Surrogate-model predictions

At the ML-HSE06 level, a vacancy of Si next to interstitial Mn in 3C-SiC [F-43m] (remark: shallow levels aren't counted) shows a ε(0/-1) − E_V of 2.08 eV.
At the surrogate HSE06 level, the nearest-neighbour pair of substitutional Te on the O site and Sb at a site normally held by Sn in rutile SnO2 (remark: shallow levels aren't counted) shows an energy of the +7/+5 transition above the valence band top of 0.26 eV.
According to ML-estimated HSE06, Cd occupying one Si site adjacent to P substituting for Si in HfSiO4 [I41/amd] (remark: shallow levels aren't counted) has a ε(-1/-3) referenced to the valence band edge of 6.18 eV.
At the surrogate HSE06 level, the As_O-Nb_Zr complex in m-ZrO2 (remark: shallow levels aren't counted) shows a location of ε(+2/0) above the valence band edge of 2.19 eV.
At the ML-predicted HSE06 level, Ge on Zn's site next to interstitial H in ZnTe [F-43m] (remark: shallow levels aren't counted) shows a +3/+1 ionization level above the VBM of 0.11 eV.
At the ML-predicted HSE06 level, a single Ni atom replacing Ti immediately neighbouring S substituting for O in rutile TiO2 (remark: shallow levels aren't counted) shows a ε(+8/+6) above the valence band maximum of 0.37 eV.
At the surrogate HSE06 level, a Cl interstitial paired with a Ni_i interstitial in diamond cubic Si [Fd-3m] (remark: shallow levels aren't counted) shows a transition level above valence band (+1/0) of 1.02 eV.
At the ML-estimated HSE06 level, the nearest-neighbour configuration of one Co atom in an interstitial position and Y on the Al sublattice in α-Al2O3 (remark: shallow levels aren't counted) shows a ε(+3/+2) − E_V of 1.02 eV.
At the ML-HSE06 level, one Sc atom in place of a host Mo atom paired with substitutional Sb on the Mo site at nearest-neighbour distance in bulk 2H-MoS2 (remark: shallow levels aren't counted) shows a transition level above valence band (-1/-2) of 0.33 eV.
According to ML-predicted HSE06, the K interstitial and one Sc atom in place of a host Hf atom on neighbouring sites in HfO2 [Pca21] (remark: shallow levels aren't counted) has a E(+1/0) − E_VBM of 0.54 eV.
According to surrogate HSE06, substitutional I on the F site and a single Zn atom replacing Ca side by side in cubic CaF2 (remark: shallow levels aren't counted) has a (+1/0) level measured from the valence band maximum of 2.53 eV.
At the estimated HSE06 level, the C_N-C_i pair in wurtzite AlN (remark: shallow levels aren't counted) shows a transition level above valence band (+1/0) of 3 eV.